Estimates from a network trained on simulations for known or invented materials

1. trigonal SrInIO6 (#149): ML-r2SCAN shifted to the HSE06 gap estimated onset above band gap 0.66 eV
2. Na6HfPdO7 (P-1): ML-DFT (r2SCAN) refractive index 2.0